Estimates, from a fitted model

For each compound: ML-estimated band gap [electron volts]; ML-estimated Young modulus [GPa]
In2Na2S6Sn: 2.6 30
Na1.92Zn0.588Cd0.392Ge0.18Si0.85Se4: 2.6 35
H2N3O13Pb3Tl3: 3.5 25
NGaBr: 3.2 54
Cl6ErK2Na: 6.6 27
Al0.02Ga1.98O3: 5.0 220
F-43m HoNi0.9N0.1Sb: 0.27 140
Ga3Ge7Se20Tl3: 2.1 37
DyV0.94Cr0.06O4: 3.5 140
Ag2V0.08Cr0.92O4: 1.7 37
Li2Se5Sn2: 1.5 38
Ag0.85Na2.15YCl6: 4.8 25
Li2ZnSn0.25Si0.75Se4: 2.4 44
BiO8P2Tm: 4.4 120
In3Na2SbTe7: 1.2 26
BF4H6N3Si: 7.2 33
CdKSmTe3: 1.8 32
Rb2NaYI6: 3.7 16
Ag0.97Na0.03GaO2: 2.7 120
Al0.1In0.53Ga0.37As0.75P0.25: 1.3 90
Ge0.2Te0.1Pb0.8Se0.9: 0.39 50
DyGa3S6: 2.8 69
Cu8S6Sn: 1.2 67
Bi2SN2O11: 3.8 45
B2Fe2O7Rb2: 2.4 64
Rb2LaCoH7: 2.5 37
AlGaS4Tl2: 2.6 41
Cu7CdTe5Pt: 0.70 61
Hg3Rb2Se4: 2.0 29
AgGa0.7Al0.3Se2: 2.0 49
Sr0.2Ba0.8CeO3: 3.9 140
Cu1.9Ni0.1O: 2.4 30